C2H2BF3IN [No. 14] | ML-hybrid DFT (HSE06) | estimated electronic band gap: 4.2 eV
RbBa2IO6 [No. 148] | ML-hybrid DFT (HSE06) | estimated electronic band gap: 4.8 eV
GeSbS3 [No. 148] | ML-hybrid DFT (HSE06) | estimated electronic band gap: 1.2 eV
NdGa2TeF7 [Imm2] | ML-hybrid DFT (HSE06) (remark: 4f levels left out) | estimated electronic band gap: 3.2 eV
NaNbV2O8 [No. 62] | ML-hybrid DFT (HSE06) | estimated electronic band gap: 4.0 eV
Cs3Nb3MoTe8 [No. 63] | ML-hybrid DFT (HSE06) | estimated electronic band gap: 0.7 eV
Li7SbSe2 [No. 139] | ML-hybrid DFT (HSE06) | estimated electronic band gap: 1.7 eV
NaGd2F7 [No. 166] | ML-hybrid DFT (HSE06) | estimated electronic band gap: 8.9 eV
Hf3Ti3Ir2S12 [Pc] | ML-hybrid DFT (HSE06) | estimated electronic band gap: 0.6 eV
Rb3HgZn2F9 [No. 164] | ML-hybrid DFT (HSE06) | estimated electronic band gap: 4.3 eV
Ra2Fe2GeO7 [No. 164] | ML-hybrid DFT (HSE06) | estimated electronic band gap: 4.0 eV
Ti2Zn2HgS2Cl2 [No. 119] | ML-hybrid DFT (HSE06) | estimated electronic band gap: 0.0 eV
ZrCu2RuO6 [No. 2] | ML-hybrid DFT (HSE06) | estimated electronic band gap: 1.4 eV
MgZn2F6 [No. 136] | ML-hybrid DFT (HSE06) | estimated electronic band gap: 7.0 eV
ZnMoO3 [No. 15] | ML-G0W0 with spin-orbit coupling | estimated electronic band gap: 1.2 eV
Na2CrFePSO8 [No. 1] | ML-hybrid DFT (HSE06) | estimated electronic band gap: 3.4 eV
Pt3WOF20 [No. 67] | ML-hybrid DFT (HSE06) | estimated electronic band gap: 1.3 eV
RuOs3Si4 [No. 146] | ML-hybrid DFT (HSE06) | estimated electronic band gap: 0.9 eV
CuSnSbS4 [No. 74] | ML-hybrid DFT (HSE06) | estimated electronic band gap: 0.0 eV
Rb3AgSi4 [No. 59] | ML-hybrid DFT (HSE06) | estimated electronic band gap: 1.6 eV
BiAsC3O9 [No. 2] | ML-GW (G0W0 from r2SCAN) | estimated electronic band gap: 6.1 eV
CaSc12O19 [No. 186] | ML-hybrid DFT (HSE06) | estimated electronic band gap: 5.3 eV
HfZrN2As2 [No. 6] | ML-hybrid DFT (HSE06) | estimated electronic band gap: 0.1 eV
Bi11MnO11(SeO3)6F [No. 1] | ML-hybrid DFT (HSE06) | estimated electronic band gap: 3.4 eV
NaYRuH6 [P-1] | ML-hybrid DFT (HSE06) | estimated electronic band gap: 3.6 eV
Cr2NbO8 [No. 12] | ML-hybrid DFT (HSE06) | estimated electronic band gap: 0.0 eV
K2Ca2STe2 [No. 139] | ML-hybrid DFT (HSE06) | estimated electronic band gap: 3.0 eV
KRb7Ba4Sr4Br24 [P21] | ML-hybrid DFT (HSE06) | estimated electronic band gap: 5.5 eV
RbY2BiAl2Ti2O12 [P-1] | ML-hybrid DFT (HSE06) | estimated electronic band gap: 4.2 eV
Na2ZnSe2 [C2/c] | ML-G0W0 with spin-orbit coupling | estimated electronic band gap: 3.4 eV
FrSc5S8 [No. 12] | ML-hybrid DFT (HSE06) | estimated electronic band gap: 2.5 eV
BiSb [No. 160] | ML-HSE06 with spin-orbit coupling | estimated electronic band gap: 0.0 eV